Rough figures, taken from calculations and perturbed at random.

Approximate DFT-HSE06 puts the double acceptor level (-2/-1) below Ec for the Mg_Si-Mg_Si complex in β-trisilicon tetranitride (remark: the host may rearrange around Mg_Si–Mg_Si(-1)) at 4.6 eV.
This section concerns the Al_Ti-Mg_Ti complex in rutile (titania) (remark: sensitive to the host's soft mode; the host may rearrange around Al_Ti–Mg_Ti(+1)), whose donor level (0/+1) below Ec in approximate DFT-HSE06 is 3.26 eV.
In the approximate DFT-HSE06 description of O on P's site next to Si on In's site in zinc-blende InP (F-43m), the transition level (0/+2) below Ec is 0.80 eV.
We consider the Be_Ga-V_Ga complex in zinc-blende gallium(III) arsenide (F-43m) (remark: Be_Ga–v_Ga can rearrange into a lower defect), for which the approximate DFT-HSE06 transition level (-4/-3) below Ec is -0.5 eV.
Result for the Lu_Hf-Lu_Hf complex in monoclinic hafnium dioxide (remark: the host may rearrange around Lu_Hf–Lu_Hf(+1); a lower state of Lu_Hf–Lu_Hf(+1) may be missing; the host may rearrange around Lu_Hf–Lu_Hf(0)), approximate DFT-HSE06 level, donor level (0/+1) below Ec: 5.35 eV.
The table lists the approximate DFT-HSE06 donor level (0/+1) below Ec for the Si_Sc-Zr_Sc complex in cubic scandium(III) oxide as 1.1 eV.
Evaluating the acceptor level (-1/0) below Ec for Ti on Al's site in wurtzite AlN (P63mc) with approximate DFT-HSE06 gives 0.57 eV.
For the transition level (+2/+4) below Ec of N on O's site in monoclinic ZrO2 (P21/c), approximate DFT-HSE06 yields about 3.7 eV.
Approximate DFT-HSE06 puts the double acceptor level (-2/-1) below Ec for Si on Hf's site next to Ti on Hf's site in HfSiO4 (I41/amd) at 1.88 eV.
With exchange and correlation described by approximate DFT-HSE06, the transition level (-3/-1) below Ec for the Na_Zn-V_Zn complex in cubic zinc(II) sulfide (remark: Na_Zn–v_Zn can rearrange into a lower defect) is about 1.3 eV.
The transition level (-1/+1) below Ec that approximate DFT-HSE06 assigns to a vacancy of O next to interstitial H in α-quartz SiO2 (P3221) is about 2.5 eV.
Estimated double donor level (+1/+2) below Ec for the B_Al-N_i complex in wurtzite aluminium nitride (P63mc) (approximate DFT-HSE06): about 4.77 eV.
The short answer is that the approximate DFT-HSE06 acceptor level (-1/0) below Ec for the N_C-C_i complex in cubic carbon (Fd-3m) is 0.94 eV.
Entry for the V_O defect in bixbyite scandium(III) oxide: approximate DFT-HSE06 donor level (0/+1) below Ec = about 1.4 eV.
In the case of C on O's site next to N on O's site in HfZrO4 (Pc, an ordered alloy) (remark: a level of C_O–N_O may be missing), the acceptor level (-1/0) below Ec from approximate DFT-HSE06 is about 1.8 eV.
For the B_C-Be_Si complex in 4H-carborundum (P63mc) (remark: B_C–Be_Si(+3) can rearrange into a lower defect; B_C–Be_Si(+2) can rearrange into a lower defect; B_C–Be_Si(+2) has rearranged away from the named sites; B_C–Be_Si can rearrange into a lower defect), the triple donor level (+2/+3) below Ec expected from approximate DFT-HSE06 is 3.33 eV.
